Learned estimates of DFT results for known or invented materials (not first-principles results)

Formula & Space group & Functional & Remark & top zone-centre optical mode [cm^-1] \\
\hline
KGaP4O12 & C2/m & ML-DFT-r2SCAN & without LO-TO splitting & 1345 \\
Cu$_{2}$MgAlS$_{4}$ & I$\bar{4}$ & ML-r²SCANh & without LO-TO splitting & 433 \\
BiVO$_{4}$ & P$\bar{1}$ & ML-DFT-r2SCAN & without LO-TO splitting & 919 \\
BaTb$_{2}$O$_{4}$ & Pnma & ML-DFT-r2SCAN & without LO-TO splitting & 575 \\
Ba$_{2}$CaMgAl$_{8}$O$_{16}$ & P2 & ML-DFT-r2SCAN & without LO-TO splitting & 946 \\
RbFeO$_{2}$ & C2/c & ML-r²SCAN+rVV10 & without LO-TO splitting & 738 \\
NaZnF$_{3}$ & Pnma & ML-DFT-r2SCAN & without LO-TO splitting & 502 \\
Sr$_{2}$Ca$_{2}$SiTe$_{7}$ & P$\bar{1}$ & ML-r²SCAN+rVV10 & without LO-TO splitting & 372 \\
AgPd$_{2}$Cl$_{5}$ & C2/m & ML-DFT-r2SCAN & without LO-TO splitting & 333 \\
Ag$_{4}$Sb$_{3}$Mo$_{4}$AsO$_{24}$ & Pnma & ML-DFT-r2SCAN & without LO-TO splitting & 985 \\
Ac$_{3}$Ga$_{5}$SnO$_{14}$ & P321 & ML-r²SCANh & without LO-TO splitting & 775 \\
YCeF7 & P21 & ML-r²SCAN0 & without LO-TO splitting & 576 \\